SrMg2Al4 (I4/mmm), neutral Sr vacancy, Sr-rich by ML-DFT (r2SCAN) -> E_form 2.36 eV